Estimates, from a fitted model

Each compound, then its ML-estimated thermal conductivity [W/(m K)]
Ge0.8Sn0.2: 7.9
Fe1.85Mg0.15SiO4: 2.95
Fe0.3Co0.7N: 25.6
CdKSb: 1.64
Bi0.85Ru0.15PdTeO6: 4.11
Mn4Sr9Ge3O17: 1.97
MnHfSb: 9.2
Al0.6In5.4S7: 1.12